Estimates, from a fitted model

ML-estimated enthalpy of formation [eV/atom]
PbNi3 | -0.01
Ni2AlY | -0.54
Eu6Nb6Zr | 0.02
HoLa3TeS5 | -2.33
Cs2NaLaI6 | -1.74
PtV11 | -0.18
CuHo2N8O16 | -0.88
Yb2BaS4 | -2.29